Surrogate-model predictions

ML-hybrid DFT (HSE06) run on alpha-Al2O3, Fe replacing Al paired with F replacing O (remark: shallow levels aren't counted) finished: (2+/+) thermodynamic transition level above the valence band edge = 0.63 eV
surrogate hybrid DFT (HSE06) run on β-Ga2O3, Te replacing O paired with Ca replacing Ga finished: complex binding energy for (Ca_{Ga}–Te_{O})^- formed from Ca_{Ga}^- + Te_{O}^0 (energy cost of separating the pair) = 0.06 eV